# Surrogate-model predictions for materials that may not exist (not calculations)

[ML-DFT (r2SCAN)] RbSrLaWO6 in P-1, #2: electronic permittivity by r2SCAN = 4.00
[ML-DFT (r2SCAN)] YTmSc3SbO9 in P-1, #2 (remark: without LO-TO splitting): top optical phonon = 676 cm⁻¹
[ML-r2SCAN with HSE06 band edges] BeSiP2 in I-42d, Si vacancy (remark: further charges may be stable): transition level above valence band (+1/0) = 0.81 eV
[ML-r2SCAN with HSE06 band edges] LiLuMg2Cd4Te8 in P3m1, #156, Li antisite on the Lu site (LiLu), in the growth that favours it most (remark: further charges may be stable): formation energy with Fermi level in mid gap = 0.30 eV
[ML-r2SCAN, quasi-harmonic to first order] Co2FeCr in Fm-3m, #225: mean linear thermal expansion at 300 K by r2SCAN = 10.6 10⁻⁶/K
[ML-r2SCAN with HSE06's shift] a-As44Te36Ge20 (remark: a learned potential made the glass; this method failed a lab check): predicted Tauc gap = 0.66 eV
[ML-r2SCAN+rVV10] amorphous Zn87Ir13 oxynitride with 39% N (remark: a learned potential made the glass): density = 6.19 g/cm³
[ML-r2SCAN+rVV10] FeSi (110) (P2_13)/CuGaSe2 (101) (I-42d) interface (remark: this method failed a lab check): work of separation = 1.51 J/m²
[ML-r2SCAN+rVV10 with HSE06 band edges] La(111) on YOF(0001) (rhombohedral oxyfluoride structure): electron barrier = 1.55 eV
[ML-r2SCAN+rVV10] IrMoSe4 in Cm: mean electron mass = 1.76 electron masses
[ML-r2SCAN and HSE06] Ba2CuSi2O7 in I4/mmm, #139: electronic permittivity = 2.95
[ML-DFT (r2SCAN)] Sc3Ga5O12 in R-3 (remark: without LO-TO splitting): top optical phonon = 720 cm⁻¹
[ML-DFT (r2SCAN)] (1 1 2)-oriented CaNb2Ga4 surface in I4/mmm, #139: surface energy = 1.46 J/m²
[ML-DFT (r2SCAN)] Rb2RuF5 in Cmcm: hole mass = 21.4 m_e
[ML-DFT (r2SCAN)] (1 1 0)-oriented Cr3Cu5W2O20 surface in Pc, #7: surface energy = 0.43 J/m²
[ML-hybrid DFT (HSE06)] (2 1 0)-oriented B1 MgO surface, from the bulk band edges: ionization potential = 6.24 eV
[ML-HSE06 + SOC] AlAs–Al0.875Ga0.125As0.9375Sb0.0625 heterointerface, pseudomorphic on Ge(110) (remark: this method failed a lab check): electron barrier from the first layer into the second = 0.03 eV
[ML-DFT (r2SCAN)] Hf impurity in Al at T = 450 K: free energy of segregation to grain boundaries = -0.34 eV
[ML-r2SCAN+rVV10] two-layer AlO(OH) (remark: this method failed a lab check): work of separation = 0.931 J/m²
[ML-DFT (r2SCAN)] NaRhBi in Pnma, #62: shear modulus = 20.6 GPa
[ML-r2SCAN+rVV10] Sb6Te4As2Se9S3 in P-1: hole mass = 0.78 m_e
[ML-DFT (r2SCAN)] SrAl2GeS6 in P3, #143, neutral S vacancy defect (VS), S-rich: defect formation energy = 1.55 eV
[ML-DFT (r2SCAN)] MnFeRh2Ga4 in P2/m, #10: predicted band gap = 0.00 eV
[ML-DFT (r2SCAN)] Ga2Si9Mo9H6O36 in P2_1/c, #14: shear modulus = 52 GPa
[ML-r2SCAN+rVV10 with HSE06 band edges] RuAl2 (111) (Fddd)/Cs2PtC2 (10-10) (P-3m1) interface: valence offset (film less substrate) = 0.71 eV
[ML-DFT (r2SCAN)] AgCrGeSe3 in Cmcm: predicted band gap = 0.56 eV
[ML-HSE06 + SOC] MgS0.5625Se0.4375/In0.4375Al0.4375Ga0.125As on InP(001) (remark: this method failed a lab check): electron barrier from the first layer into the second = -0.61 eV
[ML-DFT (r2SCAN)] Pd5AuZn6 in P-3, #147: predicted band gap = 0.00 eV
[ML-DFT (r2SCAN)] BaRh2Se2 in P2_1/c, #14, neutral Rh vacancy defect (VRh), Rh-rich: defect formation energy = 0.31 eV
[an ML model of a dielectric-dependent hybrid + SOC] β-Al1.5In0.25Ga0.25O3–β-AlGaO3 heterointerface, pseudomorphic on β-In0.25Ga1.75O3(−201) (remark: this method failed a lab check): electron barrier from the first layer into the second = -0.21 eV
[ML-r2SCAN+rVV10] 1L PtSe2 supported on Ag (110): unrelaxed work of separation = 0.93 J/m²
[ML-DFT (r2SCAN)] BaCa2IrGe in P4/nmm, #129: predicted band gap = 0.00 eV